Estimated by a model fitted to DFT

Q: What does surrogate HSE06 give for the Zr_Al substitutional defect next to a single Co interstitial in α-Al2O3?
A: The defect-pair binding energy for Zr_Al(+1) + Co_i(+2) → Zr_Al–Co_i(+3) is -0.79 eV.